Estimates for ideal, clean interfaces

| Crystal | Method | Remark | Work of separation [J m-2] |
|---|---|---|---|
| orthorhombic CaTiO3(001)/perovskite CaSnO3(100) | ML-predicted r2SCAN+rVV10 | - | 3 |
| cubic InSb(100)/orthorhombic AlTaO4(010) | ML-predicted r2SCAN+rVV10 | - | 0.71 |
| Im-3m Mo(111) on P-3m1 Sc2C(0001) | ML-predicted r2SCAN+rVV10 | - | 3.01 |
| orthorhombic YGe(111)/orthorhombic Pd2B(010) | ML-predicted r2SCAN+rVV10 | - | 2.39 |
| hexagonal GaS(0001)/hexagonal K3Sb(10-10) | ML-predicted r2SCAN+rVV10 | - | 0.29 |
| monoclinic CuAl(001)/orthorhombic SiS2(010) | ML-predicted r2SCAN+rVV10 | this method failed a lab check: work of separation | 0.56 |
| Cmc21 MoP2(111) on R-3m MoB2(10-14) | ML-predicted r2SCAN+rVV10 | - | 2.75 |
| orthorhombic KCuO2(110)/orthorhombic Na2PtO2(011) | ML-predicted r2SCAN+rVV10 | - | 0.96 |
| bcc Cs(111)/rhombohedral B(10-11) | ML-predicted r2SCAN+rVV10 | this method failed a lab check: work of separation | 0.98 |
| hexagonal Zr(0001)/tetragonal TiSb2(110) | ML-predicted r2SCAN+rVV10 | - | 3.46 |
| Pnma FeB(001) on P312 SrGeTeO6(11-20) | ML-predicted r2SCAN+rVV10 | this method failed a lab check: work of separation | 2.93 |
| Nb(110) bonded to MgWO4(010) | ML-predicted r2SCAN+rVV10 | this method failed a lab check: a work of adhesion's change between two substrates | 1.67 |
| Fd-3m LaRh2(100) on I41/a SrWO4(001) | ML-predicted r2SCAN+rVV10 | this method failed a lab check: work of separation | 1.14 |
| orthorhombic BaBr2(100)/anti-Ruddlesden-Popper Ca4P2O(001) | ML-predicted r2SCAN+rVV10 | - | 0.33 |
| cubic La(111)/L12 VIr3(100) | ML-predicted r2SCAN+rVV10 | - | 4.17 |
| orthorhombic La3TaO7(001)/TiO2(112) [I41/amd] | ML-predicted r2SCAN+rVV10 | - | 0.95 |
| cubic Pd3Sn(110)/PbFCl-type NdOCl(001) | ML-predicted r2SCAN+rVV10 | this method failed a lab check: work of separation | 0.61 |
| hexagonal InGaO3(10-12)/chalcopyrite AgAlTe2(101) | ML-predicted r2SCAN+rVV10 | - | 1.17 |
| Cc Ga2Se3(010) on C2/m Gd3BiO3(001) | ML-predicted r2SCAN+rVV10 | - | 0.86 |
| tetragonal Mo3B2(201)/cubic CdSe(110) | ML-predicted r2SCAN+rVV10 | this method failed a lab check: work of separation | 1.76 |
| WC-type MoP(10-10)/cubic SrS(100) | ML-predicted r2SCAN+rVV10 | this method failed a lab check: work of separation | 0.68 |
| trigonal Ti3O(0001)/cubic Ni3Ge(110) | ML-predicted r2SCAN+rVV10 | - | 5.5 |
| cubic Rb2O(110)/cubic CdTe(110) | ML-predicted r2SCAN+rVV10 | - | 0.93 |
| Pd(111) bonded to V-terminated V2AlC(0001) | ML-predicted r2SCAN+rVV10 | this method has passed no lab check, and failed one on pairs that react | 5.37 |